Surrogate-model predictions

MgO (Fm-3m), Mg vacancy next to a V_Mg vacancy by surrogate HSE06 (remark: shallow levels aren't counted) → +1/0 ionization level above the VBM 0.08 eV
hafnon, HfSiO4, La on Si's site next to a vacancy of Si by ML-predicted HSE06 (remark: shallow levels aren't counted) → ε(0/-1) − E_V 1.92 eV
zinc-blende ZnSe (F-43m), nearest-neighbour configuration of C at a site normally held by Se and N occupying one Se site by ML-predicted HSE06 (remark: shallow levels aren't counted) → transition level above valence band (-2/-3) 1.41 eV
monoclinic HfO2, Mn replacing a Hf atom paired with a Si_Hf substitution by ML-HSE06 (remark: shallow levels aren't counted) → thermodynamic +2/+1 level above the valence band 0.62 eV
α-Al2O3, complex of zirconium on the aluminum site and interstitial manganese by ML-estimated HSE06 (remark: shallow levels aren't counted) → transition level above valence band (+5/+4) 0.25 eV
zinc-blende GaAs (F-43m), nearest-neighbour configuration of the P_Ga substitutional defect and the Sr_Ga substitutional defect by surrogate HSE06 (remark: shallow levels aren't counted) → transition level above valence band (+1/-1) 1.11 eV
zinc-blende InP, Sn atom occupying an In site paired with a Mn_i interstitial by ML-estimated HSE06 (remark: shallow levels aren't counted) → thermodynamic charge transition level (+2/+1) from the valence band 0.67 eV
rutile TiO2, P on Ti's site next to Y on Ti's site by ML-estimated HSE06 (remark: shallow levels aren't counted) → +2/+1 charge-state transition energy above the VBM 0.41 eV
rutile GeO2, C_O-Be_i pair by ML-estimated HSE06 (remark: shallow levels aren't counted) → +8/+6 level relative to the VBM 0.39 eV
orthorhombic Si2N2O, nearest-neighbour configuration of a single Na interstitial and the Re_Si substitutional defect by surrogate HSE06 (remark: shallow levels aren't counted) → transition level for 0/-1 relative to the VBM 5.32 eV
4H-SiC, Cl replacing a C atom next to a Be atom at an interstitial site by ML-HSE06 (remark: shallow levels aren't counted) → ε(+1/0) above the valence band maximum 2.43 eV
zinc-blende GaP (F-43m), Sb_Ga-O_i pair by estimated HSE06 (remark: shallow levels aren't counted) → transition level above valence band (+2/0) 1.24 eV
rhombohedral perovskite LaAlO3, F occupying one O site as a nearest neighbour of the Mg_La substitutional defect by ML-predicted HSE06 (remark: shallow levels aren't counted) → thermodynamic +1/0 level above the valence band 0.25 eV
wurtzite GaN, Lu on Ga's site next to P on N's site by ML-estimated HSE06 (remark: shallow levels aren't counted) → transition level above valence band (+4/+1) 0.11 eV
crystalline InGaZnO4, with Ga and Zn ordered in rows, Hf_In-Ta_Zn pair by ML-estimated HSE06 (remark: shallow levels aren't counted) → location of ε(+3/+2) above the valence band edge 2.45 eV
wurtzite AlN (P63mc), Mg_Al-Se_N complex by ML-estimated HSE06 (remark: shallow levels aren't counted) → location of ε(+3/+2) above the valence band edge 0.48 eV